{"compound": "face-centered cubic palladium", "system": "isolated Ir impurity", "method": "ML-r2SCAN", "solution energy E_sol (elemental solute reference) [eV]": 0.46}